Approximate values from a learned model for possibly hypothetical materials (not first-principles results).

Within ML-r2SCAN with HSE06 band edges, a C49-TiSi2/SiGe(001) Schottky contact (remark: this method failed a lab check) is found to have an n-type SBH of 0.65 eV. Within ML-r2SCAN with HSE06 band edges, ZrOs on Ga2AsP(001) (remark: this method failed a lab check) is found to have an n-type SBH of 0.84 eV. Within ML-r2SCAN with HSE06 band edges, Nb6C5 on Ga2AsSb(001) (remark: this method failed a lab check) is found to have an n-type SBH of 0.04 eV. a WIr/Ga2AsSb(001) Schottky contact was studied in ML-r2SCAN with HSE06 band edges (remark: this method failed a lab check), where its n-type SBH equals 0.17 eV. Within ML-r2SCAN with HSE06 band edges, Pd3Sb on AlN(0001) (remark: this method failed a lab check) is found to have an n-type SBH of 2.51 eV. Within ML-r2SCAN with HSE06 band edges, a Zr3In/Si(110) Schottky contact (remark: this method failed a lab check) is found to have an n-type SBH of 0.30 eV. an Os/N-terminated diamond(110) Schottky contact was studied in ML-r2SCAN with HSE06 band edges (remark: this method failed a lab check), where its n-type SBH equals 2.62 eV. a NbCr2/Si(001) Schottky contact was studied in ML-r2SCAN with HSE06 band edges (remark: this method failed a lab check), where its n-type SBH equals 0.45 eV. Within ML-r2SCAN with HSE06 band edges, NiAs on diamond(001) (remark: this method failed a lab check) is found to have an n-type SBH of 4.41 eV. Within ML-r2SCAN with HSE06 band edges, a ScAl3/SiGe(110) Schottky contact (remark: this method failed a lab check) is found to have an n-type SBH of 0.56 eV. Within ML-r2SCAN with HSE06 band edges, Pd2B on diamond(111) (remark: this method failed a lab check) is found to have an n-type SBH of 4.29 eV. Within ML-r2SCAN with HSE06 band edges, a TaIr/InAlP2(110) Schottky contact (remark: this method failed a lab check) is found to have an n-type SBH of 0.95 eV.